{"formula": "spinel MgSc2S4 (110) deposited on cubic SrS (100), fit 2", "xc": "ML-r2SCAN+rVV10 with HSE06 band edges", "valence offset (film less substrate) [eV]": -0.60}